Estimated by a model fitted to DFT

| compound | functional | remark | work of separation [J/m2] |
|---|---|---|---|
| Pa(110)/Ni$_{2}$B(101) | ML-r²SCAN+rVV10 | - | 4.52 |
| Pm-3m LaPd3(110) on Cmcm CrB(010) | ML-r²SCAN+rVV10 | - | 3.58 |
| Fd-3m LiGa(111) on Cmcm SrSn(010) | ML-r²SCAN+rVV10 | - | 0.82 |
| LaAsTe(001)/Se(10$\bar{1}$0) | ML-r²SCAN+rVV10 | - | 0.6 |
| Ta$_{5}$B$_{6}$(010)/Zr$_{3}$AlN(010) | ML-r²SCAN+rVV10 | - | 5.2 |
| Pm-3n Nb3Te(100) on Fm-3m Rh(100) | ML-r²SCAN+rVV10 | - | 4.99 |
| I4/mcm TiSb2(112) on C2/m Pt3Si(11-1) | ML-r²SCAN+rVV10 | - | 2.6 |
| Ti$_{2}$AlC(0001)/Co$_{2}$MnGa(100) | ML-r²SCAN+rVV10 | - | 5 |
| Zr$_{5}$Si$_{3}$(10$\bar{1}$0)/SrF$_{2}$(110) | ML-r²SCAN+rVV10 | this method failed a lab check: work of separation | 1.14 |
| TiW(100) [bcc (100)]/Cu(110) | ML-r²SCAN+rVV10 | - | 3.8 |
| VB(010)/YbPd(111) | ML-r²SCAN+rVV10 | - | 3.42 |
| InF$_{3}$(10$\bar{1}$4)/AgI(110) | ML-r²SCAN+rVV10 | - | 0.5 |
| Ag$_{2}$F(10$\bar{1}$0)/AgCoO$_{2}$(10$\bar{1}$0) | ML-r²SCAN+rVV10 | this method failed a lab check: work of separation | 1.11 |
| F-43m NiMnSb(100) on C2/m Gd3BiO3(100) | ML-r²SCAN+rVV10 | this method failed a lab check: work of separation | 1.77 |
| Fe(110)/SrIn$_{2}$O$_{4}$(001) | ML-r²SCAN+rVV10 | this method failed a lab check: work of separation | 1.81 |
| Hf$_{5}$Te$_{4}$(110)/MnS(100) | ML-r²SCAN+rVV10 | this method failed a lab check: work of separation | 0.98 |
| Ta$_{2}$C(01$\bar{1}$1)/Zr$_{3}$Ge(100) | ML-r²SCAN+rVV10 | - | 3.53 |
| AgI(100)/Cu$_{2}$CdSnS$_{4}$(001) | ML-r²SCAN+rVV10 | - | 0.4 |
| tetragonal MoO$_{2}$(100)/HfS$_{3}$(001) | ML-r²SCAN+rVV10 | this method failed a lab check: work of separation | 0.23 |
| Li$_{3}$Sb(110)/cubic ZrO$_{2}$(110) | ML-r²SCAN+rVV10 | - | 1.58 |
| NbC(100)/Yb(110) | ML-r²SCAN+rVV10 | - | 1.65 |
| NdMg$_{2}$(110)/cubic CsPbBr$_{3}$(110) | ML-r²SCAN+rVV10 | this method failed a lab check: work of separation | 1.38 |
| Pm-3m NbRh3(100) on I4/mmm In(001) | ML-r²SCAN+rVV10 | - | 3.08 |
| film of Mo(110) on BaO-terminated BaSnO$_{3}$(001) | ML-r²SCAN+rVV10 | this method failed a lab check: a work of adhesion's change between two substrates | 1.07 |